| Crystal | Space group | Case | Theory | Remark | (0/+) level relative to the valence band maximum [eV] |
|---|---|---|---|---|---|
| NiAgSbS3 | No. 19 | Mn_Ni defect | ML-HSE06 | further charges may be stable | 0.98 |
| Sn2GeF8 | No. 12 | Sn_F defect | ML-r2SCAN+rVV10 with HSE06 band edges | further charges may be stable | 2.17 |
| Au2O3 | No. 43 | Ho_Au defect | ML-r2SCAN with HSE06 band edges | further charges may be stable; 4f levels left out | 0.54 |
| VCsB2O6 | No. 31 | O_i defect | ML-r2SCAN with HSE06 band edges | further charges may be stable | 1.60 |